# Machine-learning estimates (not simulated directly)

[ML-r2SCAN] Ag1 B4 Ga1 S8 [P-42m], at 300 K: isotopically pure lattice thermal conductivity = 4.9 W/(m K)
[ML-HSE06] Mg2 N4 Sr1 Y2 [I23], (211) slab, from the bulk band edges: ionization energy = 3.36 eV
[ML-r2SCAN] Mg1 O7 Te2 [P2_1/c], at 300 K: isotopically pure lattice thermal conductivity = 9.5 W/(m K)
[ML-HSE06] As2 Si5 [C2/m]: estimated band gap = 0.95 eV
[ML-HSE06] HoCaO3 [Pnma] (remark: 4f levels left out): estimated band gap = 0.65 eV
[ML-r2SCAN] HfIr3 on AlP(001): interface energy = 0.68 J/m²
[ML-r²SCAN+U+rVV10] Au2 Ca1 O4 [P2_1/m]: bulk modulus = 100 GPa
[ML-r²SCAN+U and HSE06] F14 Mn3 Zr2 [I4_1/amd]: electronic permittivity = 2.25
[ML-r²SCAN+rVV10] R-3 NiTiO3(0001) on P-4m2 InGaSb2(100) [zincblende (110)] (remark: this method failed a lab check): work of separation = 0.65 J/m²
[ML-r2SCAN] O4 Si1 Sr2 [I-42d], neutral O monovacancy, O-rich: formation energy = 6.07 eV
[ML-r²SCAN with HSE06's shift] amorphous Al94N6 oxynitride with 50% N (remark: a learned potential made the glass; this method failed a lab check): estimated Tauc gap = 4.14 eV
[ML-r²SCAN+U] CaMg3Cr2W2O12 [P21/c]: hole mass = 4.8 m_e
[ML-r2SCAN] tungsten/6H-SiC(0001): interface energy = 2.50 J/m²
[ML-HSE06 with spin–orbit coupling] InAs0.625P0.375/In0.875Al0.125As on GaAs(110) (remark: this method failed a lab check): hole barrier from the first layer into the second = -0.10 eV
[ML-HSE06 with spin–orbit coupling] ZnSTe (Te fraction 0.3125)/germanium interface (substrate: GaAs(001)) (remark: this method failed a lab check): hole barrier from the first layer into the second = -1.12 eV
[ML-r²SCAN+rVV10] As1 Cd2 I1 Se2 Zn2 [Pc]: bulk modulus = 47.8 GPa